The following values are all machine-learning estimates of the named functional's results, rather than calculations or measurements. Some random noise has been added.

The predicted relaxed work of adhesion for the TiAl(101)/tetragonal zirconia-type HfO2(101) junction incorporating 10.0 atoms/nm² of Ti (remark: not checked against measurements), using surrogate r2SCAN, is about 2.47 J/m².
With exchange and correlation described by surrogate HSE06, the pairing energy (isolated neutral defects minus neutral pair, positive if bound) for Cl substituting for O and the Mo interstitial side by side in rutile GeO2 is about -1.1 eV.
With the surrogate HSE06 functional, the defect-pair binding energy (all species neutral, positive for attraction) for the Hf interstitial with vanadium occupying one Ge site as its nearest neighbour in Ge works out to about 1.8 eV.
The table lists the surrogate HSE06 pair binding energy (neutral charge states, negative if unbound) for Ru occupying one In site immediately neighbouring one Te atom in place of a host As atom in In0.5Ga0.5As, with In and Ga in alternate (001) planes (the real alloy is mostly random) as 0.2 eV.
